Task: estimate the ML-r2SCAN with HSE06 band edges result for HfSi2 on N-terminated diamond(110) (remark: this method failed a lab check).
Answer: Schottky barrier Φ_n 2.71 eV

Q: What does ML-r2SCAN with HSE06 band edges give for AlGaN₂ (0001) with an Au₂Pb overlayer (remark: this method failed a lab check)?
A: The Schottky barrier Φ_n is 1.55 eV.

Task: estimate the ML-r2SCAN with HSE06 band edges result for ZnSe (001) with an YC₂ overlayer (remark: this method failed a lab check).
Answer: Schottky barrier Φ_n 0.49 eV

Task: estimate the ML-r2SCAN with HSE06 band edges result for N-terminated diamond (100) with a MgAg overlayer (remark: this method failed a lab check).
Answer: Schottky barrier Φ_n 3.35 eV

Q: What does ML-r2SCAN with HSE06 band edges give for ZnO (0001̄) with a Zr₂Co overlayer (remark: this method failed a lab check)?
A: The Schottky barrier Φ_n is -0.09 eV.

Q: What does ML-r2SCAN with HSE06 band edges give for YGa2 on AlGaN2(10-10) (remark: this method failed a lab check)?
A: The Schottky barrier Φ_n is 1.74 eV.

Q: What does ML-r2SCAN with HSE06 band edges give for Si (100) with an IrO₂ overlayer (remark: this method failed a lab check)?
A: The Schottky barrier Φ_n is 0.56 eV.

Q: What does ML-r2SCAN with HSE06 band edges give for AlGaAs₂ (110) with a TiC overlayer (remark: this method failed a lab check)?
A: The Schottky barrier Φ_n is 0.67 eV.

Task: estimate the ML-r2SCAN with HSE06 band edges result for ScCu on InAs(110) (remark: this method failed a lab check).
Answer: Schottky barrier Φ_n -0.58 eV

Q: What does ML-r2SCAN with HSE06 band edges give for NbAu2 on ZnO(0001) (remark: this method failed a lab check)?
A: The Schottky barrier Φ_n is -0.77 eV.

Q: What does ML-r2SCAN with HSE06 band edges give for N-terminated diamond (110) with a Zr₂Si overlayer (remark: this method failed a lab check)?
A: The Schottky barrier Φ_n is 2.82 eV.

Task: estimate the ML-r2SCAN with HSE06 band edges result for CdTe (001) with a MoAl₅ overlayer (remark: this method failed a lab check).
Answer: Schottky barrier Φ_n 0.19 eV